Surrogate-model predictions

Task: estimate the estimated r2SCAN+rVV10 result for monoclinic Nb6C5(11-1) on top of hexagonal Na3Sb(0001) (remark: this method failed a lab check: work of separation).
Answer: work of separation 1.24 J/m²

Q: What does estimated r2SCAN+rVV10 give for tetragonal Ba2ZrO4(110) on top of tetragonal CdAs2(110)?
A: The work of separation is 0.67 J/m².

Q: What does estimated r2SCAN+rVV10 give for hcp Os(10-11) on top of L12 NbIr3(111)?
A: The work of separation is 6.24 J/m².

Q: What does estimated r2SCAN+rVV10 give for hexagonal Ti5Si3(0001) on top of rhombohedral KPrO2(0001) (remark: this method failed a lab check: work of separation)?
A: The work of separation is 0.86 J/m².

Task: estimate the estimated r2SCAN+rVV10 result for Fd-3m ZnAl2O4(110) on Fm-3m Mg2Sn(110).
Answer: work of separation 1.28 J/m²

Task: estimate the estimated r2SCAN+rVV10 result for Sr(111) on MoSi-ended Mo3Si(001) (A15 structure) (remark: this method has passed no lab check, and failed one on pairs that react).
Answer: work of separation 2.03 J/m²

Q: What does estimated r2SCAN+rVV10 give for Pmmn Ag3Sn(001) on Fm-3m Pb(100)?
A: The work of separation is 1.12 J/m².

Q: What does estimated r2SCAN+rVV10 give for hexagonal Ru(10-10) on top of marcasite-type OsSb2(010) (remark: this method failed a lab check: work of separation)?
A: The work of separation is 2.91 J/m².

Task: estimate the estimated r2SCAN+rVV10 result for P63mc CdSe(0001)B on F-43m CdS(111)A.
Answer: work of separation 1.43 J/m²

Task: estimate the estimated r2SCAN+rVV10 result for monoclinic MoO2(10-1) on top of fcc Au(111).
Answer: work of separation 0.64 J/m²

Q: What does estimated r2SCAN+rVV10 give for P4/nmm TaMoN(001) on Pm-3m BaNbO3(100)?
A: The work of separation is 1.45 J/m².

Task: estimate the estimated r2SCAN+rVV10 result for cubic Bi4Si3O12(110) on top of rhombohedral ZnTiO3(10-14).
Answer: work of separation 0.93 J/m²